compound, symmetry, case, functional, remark, result
ThOs2Si2, I4/mmm, (105) surface, ML-GGA-PBEsol, -, E_surf 2.1 J m-2
Ga10Ge32Te58 glass, -, -, ML-r2SCAN+D3, a learned potential made the glass, predicted band gap excluding tail states 1.0 eV
Pt2HfZn(111), I4/mmm, -, an ML model of the study of adsorption in HSE06+D4 (starting from r2SCAN's structures), -, ΔE_ads of Cl (HSE06-D4) -1.9 eV
Li6Sc2S2O5, P63, at T = 300 K, ML-r²SCAN, -, isotopically pure κph 4 W/m·K
Ba28Ti7InWN31, P-1, C-on-N substitution, ML-HSE, further charges may be stable, (1-/0) acceptor level above the valence band 1.0 eV
Pb5Te4Se, I4/mmm, -, ML-r2SCAN+rVV10, -, effective mass of electrons 0.17 m0
Lu5B9O21, P2/c, -, ML-r²SCAN, -, hole mass 8 m0
MnB2O4, Pbcn, "neutral O vacancy, O-rich", ML-r2SCAN+U, -, defect formation energy 6.1 eV
K2Sn2O3, R-3m, -, ML-rev-vdW-DF2, -, predicted VBM–CBM gap 1.0 eV
LaYSc2O6, P42mc, "neutral missing O atom, μ_O at the O-rich limit", ML-r²SCAN, -, defect formation energy 6.8 eV
In0.625Ga0.375As0.8125P0.1875/In0.25Al0.75As0.875P0.125 on In0.8125Al0.1875As(001), -, -, ML-HSE06 + SOC, this method failed a lab check, valence-band edge of In0.625Ga0.375As0.8125P0.1875 above that of In0.25Al0.75As0.875P0.125 0.2 eV
Hf3Sc5As7P, F222, (031) surface, an ML model of the study of adsorption in HSE06 (starting from r2SCAN's structures), -, HSE06 adsorption energy of N 0.2 eV
Ga3Fe2Si2(100), Pbcm, -, ML-r²SCAN, -, E_surf 1.3 J m-2
Na2BeH4, Pnma, -, ML-r²SCAN, -, hole mass 2.3 m0
AlH22Rh24N7O14, P21, -, ML-HSE, -, predicted VBM–CBM gap 0.4 eV
BaNp2N4, Fd-3m, (100) surface, ML-r²SCAN, -, E_surf 0.8 J m-2
Ho2Ga2Ge3(10-1), C2/m, -, ML-r²SCAN, -, work function φ 4.0 eV
BaMgO2, F222, -, ML-r2SCAN+rVV10, without LO-TO splitting, highest Γ-point phonon frequency 646 cm-1
YAs/CdS (0001), -, -, ML-r²SCAN, -, interfacial energy per unit area (γ_int) -0.9 J m-2
Sr2RhGa7, Pmma, -, ML-r²SCAN, -, predicted VBM–CBM gap 0.0 eV
82TiO2·12.4Ta2O5·5.6GeO2 glass, -, -, ML-r2SCAN with HSE06's shift, a learned potential made the glass; this method failed a lab check, predicted band gap energy by the Tauc method 4.1 eV
amorphous Ge45Sb17Te38, -, -, ML-r2SCAN+rVV10, a learned potential made the glass, E-modulus 34 GPa
amorphous Si64Ni25Sc11 oxide, -, -, ML-r2SCAN+rVV10, a learned potential made the glass, E-modulus 72 GPa
Al0.59Hf0.31Si0.1O0.682N0.682 glass, -, -, ML-r²SCAN, a learned potential made the glass, zero-frequency dielectric constant 14
Y2C on InGaAs2(001), -, -, ML-r2SCAN with HSE06 band edges, this method failed a lab check, ΦBn -0.4 eV
Cs3VO2S2, P213, -, ML-r2SCAN+rVV10, -, effective mass of electrons 8 m0
Mg3Sn2O7, Cmcm, "Mg diffusing interstitially, ion charge: 2, path: the easiest", ML-HSE06 on a learned potential's paths, -, activation energy for migration 1.2 eV
GdHoBi6O12, Pccn, -, ML-r²SCAN, -, εs 27
"MgSe–In0.125Al0.875P0.1875Sb0.8125 heterointerface, coherently strained to (001)-oriented GaSb", -, -, ML-HSE06 + SOC, this method failed a lab check, conduction-band edge of In0.125Al0.875P0.1875Sb0.8125 above that of MgSe 0.1 eV
amorphous P4Se65S31, -, -, ML-r2SCAN+rVV10, a learned potential made the glass, gravimetric density 3.4 g/cc
body-centered cubic zinc, -, isolated La solute atom, ML-r²SCAN, -, heat of solution ΔH_sol from the pure element 0.1 eV
NaRbTe(112), P4/nmm, -, ML-r2SCAN+rVV10, -, ionization energy 3.9 eV